Machine-learning estimates, not calculations

cubic Li(110)/rhombohedral KTbS2(10-14); ML-predicted r²SCAN+rVV10 (remark: this method failed a lab check: work of separation); work of separation: 1 J/m²
cubic Pb(100)/tetragonal CuAlS2(101); ML-predicted r²SCAN+rVV10 (remark: this method failed a lab check: work of separation); work of separation: 0.56 J/m²
cubic Sc3InN(100)/cubic LaSn3(100); ML-predicted r²SCAN+rVV10; work of separation: 2.12 J/m²
Im-3m W(111) on Fm-3m ErAs(100); ML-predicted r²SCAN+rVV10; work of separation: 2.53 J/m²
cubic Au(110)/tetragonal ZrO2(100); ML-predicted r²SCAN+rVV10 (remark: this method failed a lab check: work of separation); work of separation: 1.01 J/m²
tetragonal Mo2N(001)/cubic FeSi(110); ML-predicted r²SCAN+rVV10 (remark: this method failed a lab check: work of separation); work of separation: 3.66 J/m²
orthorhombic SiS2(010)/cubic Cs2TeBr6(100); ML-predicted r²SCAN+rVV10; work of separation: 0.17 J/m²
hexagonal HfB2(10-11)/tetragonal MoSi2(110); ML-predicted r²SCAN+rVV10; work of separation: 3.81 J/m²
Cmcm HfGe2(010) on P-3m1 Sb2Te(0001); ML-predicted r²SCAN+rVV10; work of separation: 1.07 J/m²
Pnnm Pd2B(110) on I4/mmm WSi2(001); ML-predicted r²SCAN+rVV10; work of separation: 2.9 J/m²
cubic HfC(100)/cubic ScAs(100); ML-predicted r²SCAN+rVV10; work of separation: 1.06 J/m²
cubic Pt(100)/cubic ScSe(100); ML-predicted r²SCAN+rVV10; work of separation: 3.68 J/m²
orthorhombic VB(010)/cubic Mo(110); ML-predicted r²SCAN+rVV10; work of separation: 6.05 J/m²
TiSi2(010) (Cmcm)/orthorhombic Si2N2O(110); ML-predicted r²SCAN+rVV10 (remark: this method failed a lab check: work of separation); work of separation: 2.72 J/m²
tetragonal Ni2B(110)/monoclinic TiS3(001); ML-predicted r²SCAN+rVV10 (remark: this method failed a lab check: work of separation); work of separation: 1.96 J/m²
cubic HfIr3(111)/cubic RuAl(111); ML-predicted r²SCAN+rVV10; work of separation: 4.7 J/m²
Pm-3m SrTl(110) on Fm-3m SrSe(100); ML-predicted r²SCAN+rVV10 (remark: this method failed a lab check: work of separation); work of separation: 0.54 J/m²
P-3m1 Sb2Te(0001) on F-43m AlP(111)A; ML-predicted r²SCAN+rVV10 (remark: this method failed a lab check: work of separation); work of separation: 0.86 J/m²
P63/mcm Y5Ge3(0001) on Pnma Co2Si(101); ML-predicted r²SCAN+rVV10; work of separation: 3.27 J/m²
hexagonal WB2(0001)/rhombohedral NaLuS2(0001); ML-predicted r²SCAN+rVV10 (remark: this method failed a lab check: work of separation); work of separation: 0.63 J/m²
R-3 Te4O9(0001) on F-43m CdTe(111)B; ML-predicted r²SCAN+rVV10; work of separation: 0.46 J/m²
I4/mmm TiH2(101) on P63/mmc NbSe2(0001); ML-predicted r²SCAN+rVV10; work of separation: 1.14 J/m²
cubic YRh2(111)/cubic Sc3InN(110); ML-predicted r²SCAN+rVV10; work of separation: 3.36 J/m²
WSi-terminated W5Si3(110) covered by Al(001); ML-predicted r²SCAN+rVV10 (remark: this method has passed no lab check, and failed one on pairs that react); work of separation: 3.68 J/m²